# Values estimated by a neural network for possibly hypothetical materials

* La2MoO5 (P21/c): ML-r²SCAN+rVV10 E_form -3.18 eV atom⁻¹
* Ta₄GaRu₃ (Pmmm): ML-DFT (r2SCAN) E_form -0.32 eV atom⁻¹
* Ca₂OsPdSn₄ (Amm2): ML-DFT (r2SCAN) E_form -0.48 eV atom⁻¹
* Ac₃ScSe₆ (R3̄): ML-r²SCAN+rVV10 E_form -2.20 eV atom⁻¹
* Ge₂MnS₃ (R3̄c): ML-DFT (r2SCAN) E_form -0.44 eV atom⁻¹
* Lu4Co4Li3Pd (Pmm2): ML-DFT (PBEsol) E_form -0.22 eV atom⁻¹
* Cs₈Si₃Ag₉ (Immm): ML-r²SCAN+rVV10 E_form -0.03 eV atom⁻¹
* Y₂Mg₃InTe₆ (Pm3̄m): ML-DFT (r2SCAN) E_form -1.09 eV atom⁻¹
* LiYTeSe (R3m): ML-r²SCAN+rVV10 E_form -1.73 eV atom⁻¹
* K₃BaLaCu₂RhO₉ (P2₁): ML-DFT (r2SCAN) E_form -1.73 eV atom⁻¹
* Sr₄Hf₃Mn₆Pb₂S₁₈ (Amm2): ML-DFT (r2SCAN) E_form -1.58 eV atom⁻¹
* NaSr₄La₆Ge₅ (P6̄): ML-DFT (r2SCAN) E_form -0.63 eV atom⁻¹
* ZrAl₇Ga₁₄Ni₂₅Au (P3m1): ML-DFT (r2SCAN) E_form -0.45 eV atom⁻¹
* Be2GeTe4 (I-4): ML-DFT (r2SCAN) E_form -0.27 eV atom⁻¹
* La₁₂V₁₀GeTe₄₈Au (Fmm2): ML-DFT (r2SCAN) E_form -1.00 eV atom⁻¹
* Hf₃Ir₂NiZn₃ (P6̄2m): ML-DFT (r2SCAN) E_form -0.66 eV atom⁻¹
* RbHgAsO4 (P-1): ML-DFT (r2SCAN) E_form -1.32 eV atom⁻¹
* Mg₃Ge (Pm3̄n): ML-DFT (r2SCAN) E_form -0.03 eV atom⁻¹
* TiCoRhSn (F4̄3m): ML-DFT (r2SCAN) E_form -0.58 eV atom⁻¹
* Hf₃Ni₄Sb₄ (I4̄2m): ML-DFT (r2SCAN) E_form -0.68 eV atom⁻¹
* Ti3Al2Pd2 (C2/m): ML-DFT (r2SCAN) E_form -0.55 eV atom⁻¹
* Sc2NiSi (Amm2): ML-DFT (r2SCAN) E_form -0.69 eV atom⁻¹
* TaOs2Al10 (Cmcm): ML-DFT (r2SCAN) E_form -0.42 eV atom⁻¹
* Sc₆Ti₂NbZn₅Ni₂ (Fm3̄m): ML-DFT (r2SCAN) E_form -0.29 eV atom⁻¹